Estimated by a model fitted to DFT

Task: estimate the ML-predicted r2SCAN+rVV10 result for I4/mmm WSi2(001) on R3c BiFeO3(11-20) (remark: this method failed a lab check: work of separation).
Answer: interfacial work of separation 2.6 J m⁻²

Task: estimate the ML-predicted r2SCAN+rVV10 result for P63/mmc SrIn2P2(0001) on P4/nmm LaOF(001).
Answer: interfacial work of separation 0.8 J m⁻²

Q: What does ML-predicted r2SCAN+rVV10 give for Fm-3m NdTe(100) on P4/nmm CaHBr(001) (remark: this method failed a lab check: work of separation)?
A: The interfacial work of separation is 0.2 J m⁻².

Task: estimate the ML-predicted r2SCAN+rVV10 result for Pm-3m TmAu(111) on Pm-3m LaB6(111).
Answer: interfacial work of separation 2.1 J m⁻²